Estimates for ideal, clean interfaces

Pbcn V2C(010) on Pm-3m YPd3(111) by surrogate r2SCAN+rVV10 => W_sep 3.5 J m⁻²
Fm-3m Ni(111) on P-3m1 Ta2C(01-11) by surrogate r2SCAN+rVV10 => W_sep 4.2 J m⁻²
P21/m MoTe2(001) on I4/mcm Ni2B(211) by surrogate r2SCAN+rVV10 => W_sep 1.3 J m⁻²
film of tetragonal Ti5Si4(100) on low-temperature CrI3(0001) by surrogate r2SCAN+rVV10 (remark: this method failed a lab check: work of separation) => W_sep 1.3 J m⁻²
film of orthorhombic FeB(110) on D8m W5Si3(110) by surrogate r2SCAN+rVV10 => W_sep 4.3 J m⁻²
Fm-3m VN(100) on Cmcm LaRh(111) by surrogate r2SCAN+rVV10 => W_sep 1.9 J m⁻²
film of hexagonal close-packed Lu(10-10) on cubic TaIr3(100) by surrogate r2SCAN+rVV10 => W_sep 5.4 J m⁻²
film of B2 ThTe(110) on cubic Pd3Sn(111) by surrogate r2SCAN+rVV10 => W_sep 2.3 J m⁻²
film of orthorhombic ScGe2(010) on monoclinic Ni3Sn4(001) by surrogate r2SCAN+rVV10 => W_sep 2.1 J m⁻²
film of hexagonal ZrB2(10-11) on cubic YH2(111) by surrogate r2SCAN+rVV10 => W_sep 2 J m⁻²
film of tetragonal MnPd(001) on full-Heusler Co2FeAl(100) by surrogate r2SCAN+rVV10 => W_sep 5.3 J m⁻²
P63/m Nb3S4(10-10) on Pm-3m NdCd(100) by surrogate r2SCAN+rVV10 => W_sep 2.2 J m⁻²
CoAl(110) on V-ended V3Si(111) (A15 structure) by surrogate r2SCAN+rVV10 (remark: this method has passed no lab check, and failed one on pairs that react) => W_sep 4 J m⁻²
film of tetragonal TaRu(110) on WC-type ZrTe(10-10) by surrogate r2SCAN+rVV10 => W_sep 1.8 J m⁻²
film of orthorhombic YGe3(010) on orthorhombic Pd2B(010) by surrogate r2SCAN+rVV10 => W_sep 2.9 J m⁻²
P-6m2 WN(0001) on Ibam SiSe2(010) by surrogate r2SCAN+rVV10 (remark: this method failed a lab check: work of separation) => W_sep 1.7 J m⁻²